Approximate values from a learned model for real and hypothetical materials (not simulated directly)

crystal & symmetry & system & method & ionization energy [eV] \\
\hline
LaInPO & R$\bar{3}$m & (0001) surface, from the bulk band edges & ML-HSE06 & 3.89 \\